Machine-learning estimates, not calculations

According to ML-estimated r2SCAN+rVV10, a palladium monotelluride (10-10)/copper dialuminide (110) junction has a work of separation of 1.52 J/m².

According to ML-estimated r2SCAN+rVV10, Fm-3m TiN(100) on Fd-3m ZnRh2O4(100) (remark: this method failed a lab check: work of separation) has a work of separation of 3.22 J/m².

At the ML-estimated r2SCAN+rVV10 level, an YbIn (100)/zirconium disilicide (001) junction shows a work of separation of 2.05 J/m².

At the ML-estimated r2SCAN+rVV10 level, an yttrium dodecaboride (111)/Ge2ON2 (010) junction (remark: this method failed a lab check: work of separation) shows a work of separation of 3.02 J/m².

At the ML-estimated r2SCAN+rVV10 level, the thallium (0001)–scandium diboride (10−11) (aluminium diboride type) interface (remark: this method has passed no lab check, and failed one on pairs that react) shows a work of separation of 1.45 J/m².

At the ML-estimated r2SCAN+rVV10 level, R-3m CuGaO2(01-12) on Cmcm AgCuS(010) shows a work of separation of 0.43 J/m².

According to ML-estimated r2SCAN+rVV10, a MgCu2 (100)/strontium metasilicate (100) junction (remark: this method failed a lab check: work of separation) has a work of separation of 0.84 J/m².

At the ML-estimated r2SCAN+rVV10 level, Pd(001) on HfGeO4(112) (scheelite structure) (remark: this method failed a lab check: a work of adhesion's change between two substrates) shows a work of separation of 1.66 J/m².